Output of a DFT surrogate for known or invented materials (not simulated directly)

Crystal & Symmetry & Method & Predicted band-gap energy [eV] \\
\hline
Tl2CaSe2 & P-3m1 & ML-HSE06 & 1.27 \\
ScBr2Cl & C2/m & ML-HSE06 & 4.14 \\
Sc5SbS4 & R-3m & ML-HSE06 & 0.00 \\
MgSiAs2 & I-42d & ML-GW (G0W0 from r2SCAN) & 2.11 \\
CuInTiS3 & Cmcm & ML-HSE06 & 0.56 \\
Sr4CaMnSi8B4O28 & Fmm2 & ML-PBE0 & 5.82 \\
NbCl2F5 & P-1 & ML-HSE06 & 2.92 \\
CrCu2C15 & R-3m & ML-HSE06 & 0.00 \\
Hf6Zr9Al3P4Pt2 & P1 & ML-evGW0 & 0.57 \\
Sc2Hf3O9 & C2 & ML-HSE06 & 5.57 \\
Ge26H20Mn2N4O12P2 & P-1 & ML-HSE06 & 1.91 \\
RbNbO2 & R3m & ML-HSE06 & 1.80 \\
AgCsSe & Cmcm & ML-HSE06 & 2.80 \\
Y2InBi3 & I-43m & ML-HSE06 & 0.00 \\
(NH4)2SiF6 & P63mc & ML-HSE06 & 9.46 \\
Rh2Pt5Sc2 & C2/m & ML-HSE06 & 0.00 \\